{"formula": "CsZrHgH3F10", "sg": "P1, no. 1", "xc": "ML-r²SCAN", "hole effective mass mp* [m_e]": 16.0}
{"formula": "antiperovskite Ti3AlN (100)/orthorhombic Ba2ZnBi2 (110) interface", "xc": "ML-r2SCAN+rVV10 with HSE06 band edges", "remark": "this method failed a lab check", "n-type Schottky barrier [eV]": 0.11}
{"formula": "amorphous In19Sb15Te66", "xc": "ML-r2SCAN+rVV10", "remark": "a learned potential made the glass", "E_form [eV/atom]": -0.14}
{"formula": "Rb5AuI4", "sg": "P-3c1", "xc": "ML-r2SCAN+rVV10", "hole effective mass mp* [m_e]": 5.1}